These calculated values have been blurred a little, so none is exact.

If approximate r2SCAN+rVV10 with HSE06 band edges is used for monolayer BiOI on TiTe2 (remark: this method failed a lab check: a barrier's change between two contacts, against spectra), the resulting Ec − EF at the interface is about 0.00 eV.
For reference, the approximate r2SCAN with HSE06 band edges Ec − EF at the interface for RuB₂ in contact with BeTe(001) (remark: this method failed its lab check) is about 1.50 eV.
The approximate HSE06 prediction for the association energy (> 0 is attractive) for neutral pair from neutral constituents of Ga on Al's site next to a vacancy of N in wurtzite AlN (P63mc) is about 0.94 eV.
Estimated valence band discontinuity ΔEv (positive if higher in ZrS₂) for PtTeS on ZrS2 (remark: this method failed a lab check: barrier for holes) (approximate r2SCAN+rVV10 with HSE06 band edges): about -0.61 eV.
Question: For Bi in place of As or P at the interface of In0.5Ga0.5As on InP(001) (0.72×10¹⁴ per cm²), what is the segregation energy from bulk InP in approximate r²SCAN? Answer: 0.04 eV.
Within approximate HSE06, the association energy (> 0 is attractive) for neutral pair from neutral constituents for a defect pair of a vacant gallium site and gallium-site beryllium (Va_Ga–Be_Ga) in monoclinic gallium(III) oxide (remark: Be_Ga–v_Ga(0) can rearrange into a lower defect; Be_Ga–v_Ga can rearrange into a lower defect; v_Ga can rearrange into a lower defect) comes to about 0.89 eV.
Turning to Al on Ga's site next to Ca on Ga's site in beta-Ga2O3 (C2/m), the approximate HSE06 acceptor level (0/-) above Ev amounts to about 1.09 eV.
The energy of the highest-lying transition state in which the impurity atom moves for diffusion of platinum-site rhenium via platinum vacancies in platinum, according to approximate r²SCAN, is 2.4 eV.
Question: For a defect pair of aluminum-site silicon and aluminum-site gallium (Si_Al–Ga_Al) in alpha-aluminum oxide, what is the association energy (> 0 is attractive) for neutral pair from neutral constituents in approximate HSE06? Answer: about 0.25 eV.
Turning to a defect pair of gallium-site calcium and nitrogen-site carbon (Ca_Ga–C_N) in gallium(III) nitride, the approximate HSE06 association energy (> 0 is attractive) for neutral pair from neutral constituents amounts to about 0.83 eV.
Using approximate PBE0, we find that the transition level (+/2-) above Ev for a defect pair of a vacant gallium site and gallium-site silicon (Va_Ga–Si_Ga) in IGZO (P2/m, no. 10, ordered arrangement of the alloy atoms) (remark: the host may rearrange around Si_Ga–v_Ga(+1); Si_Ga–v_Ga can rearrange into a lower defect) is about 2.00 eV.
What does approximate r2SCAN+rVV10 with HSE06 band edges give for the valence band discontinuity ΔEv (positive if higher in MoSeTe) of phosphorene on MoSeTe (remark: this method failed a lab check: barrier for holes)? 0.53 eV.
